Surrogate-model predictions

When P on Si's site next to interstitial Na in diamond cubic Si is calculated with estimated HSE06, the binding energy in the neutral charge state is 0.07 eV. When an extra C atom between lattice sites with B at a site normally held by Si as its nearest neighbour in β-Si3N4 is calculated with ML-predicted HSE06, the binding energy (positive if they attract) (between neutral defects) is 3.76 eV. When Ag on Mg's site next to As on O's site in MgO [Fm-3m] is calculated with ML-estimated HSE06, the energy gain upon Ag_Mg(-1) + As_O(-1) → Ag_Mg–As_O(-2) is 0.04 eV. When Ga on Al's site next to Sn on Al's site in alpha-Al2O3 is calculated with ML-predicted HSE06, the binding energy of the neutral pair is 0.03 eV. We ran ML-predicted HSE06 on a complex of the As_N substitutional defect and the Zr-on-Al substitution at nearest-neighbour separation in wurtzite AlN [P63mc] and found that its neutral-state association energy is 0.41 eV. We ran ML-HSE06 on the La-on-Zr substitution with a single In atom replacing Zr as its nearest neighbour in monoclinic ZrO2 [P21/c] and found that its energy gain upon In_Zr(-1) + La_Zr(-1) → In_Zr–La_Zr(-2) is -0.03 eV. We ran ML-HSE06 on C on O's site next to Fe on Hf's site in monoclinic HfO2 [P21/c] and found that its binding energy (positive if they attract) (C_O(+5) + Fe_Hf(-1) → C_O–Fe_Hf(+4)) is 3.31 eV. When the Hf_Ga-Si_Ga pair in zinc-blende GaAs is calculated with surrogate HSE06, the binding energy with pair and constituents neutral is -0.22 eV. When Si in place of one Ga atom next to a Si_Ga substitution in beta-Ga2O3 [C2/m] is calculated with estimated HSE06, the binding energy, neutral complex from neutral partners is -0.3 eV. When zirconium on the zinc site paired with a gallium vacancy in InGaZnO4 [P2/m] (an ordered alloy) is calculated with ML-HSE06, the complex binding energy with E_F at mid-gap is 1.94 eV. We ran ML-predicted HSE06 on a nearest-neighbor pair of a Ni atom at an interstitial site and Cu on the Ti site in anatase TiO2 [I41/amd] and found that its binding energy (positive if they attract) (Cu_Ti(-3) + Ni_i(0) → Cu_Ti–Ni_i(-3)) is 0.71 eV. We ran ML-predicted HSE06 on a nearest-neighbor pair of a Cr atom at an interstitial site and C at a S site in molybdenite (MoS2) [P63/mmc] and found that its binding energy when E_F lies at mid-gap is 2.14 eV. We ran surrogate HSE06 on the nearest-neighbour configuration of As substituting for O and C occupying one Si site in α-quartz SiO2 [P3221] and found that its association energy for As_O(+1) + C_Si(0) → As_O–C_Si(+1) is 3 eV. We ran ML-estimated HSE06 on the As_N-Fe_i pair in wurtzite GaN [P63mc] and found that its association energy for As_N(0) + Fe_i(+2) → As_N–Fe_i(+2) is 0.5 eV. We ran surrogate HSE06 on a Cl atom occupying an O site paired with a F_O substitution in zircon-type HfSiO4 and found that its reaction energy gain for Cl_O(-1) + F_O(-1) → Cl_O–F_O(-2) is 0.28 eV.